Output of a DFT surrogate for real and hypothetical materials (not simulated directly)

ML-HSE06 + SOC run on SiGe (Ge content 71.875%)/AlGaAs (Al content 75%) heterostructure grown on Ge(001) (remark: this method failed a lab check) finished: electron barrier from the first layer into the second = 0.2 eV